Estimates from a network trained on simulations for real and hypothetical materials.

Crystal & Symmetry & Case & Theory & Remark & Result \\
\hline
ScY$_{2}$Cs$_{3}$Se$_{6}$ & C2/m, No. 12 & - & ML-r2SCAN+rVV10 & - & formation energy per atom -2.0 eV/atom \\
SrLaCuS3 & Cmcm & (011) surface & ML-r2SCAN meta-GGA & - & surface formation energy 0.5 J/m^2 \\
GaIn$_{2}$Sc$_{3}$Ge$_{9}$ & P$\bar{1}$, No. 2 & - & ML-r2SCAN meta-GGA & - & predicted electronic band gap 0.0 eV \\
TaLa$_{3}$Se$_{2}$ & Immm, No. 71 & - & ML-r2SCAN+rVV10 & - & plasma frequency 2.6 eV \\
RhGe contact on GaN(10$\bar{1}$0) & - & - & ML-r2SCAN with HSE06 band edges & this method failed a lab check & electron Schottky barrier 1.1 eV \\
NbH$_{2}$ contact on c-BN(001) & - & - & ML-r2SCAN meta-GGA & - & areal energy density of the interface 3.3 J/m^2 \\
lanthanum phosphate(10$\bar{1}$2) & P3$_{1}$21, No. 152 & - & ML-r2SCAN meta-GGA & - & surface formation energy 0.8 J/m^2 \\
SnCr$_{3}$Rb$_{3}$O$_{8}$ & R$\bar{3}$m, No. 166 & - & ML-HSE06 hybrid DFT & - & predicted electronic band gap 4.2 eV \\